Neural-network predictions for real and hypothetical materials:

Calculations on Rh₁₅FeO₂₄ (space group Pc, monoclinic) with ML-HSE06 yield an estimated electronic band gap of 2.31 eV.

With ML-HSE06, we obtain for Tl₂Cu₂O₁₁S₂ (space group Pnma, orthorhombic) an estimated electronic band gap of 2.86 eV.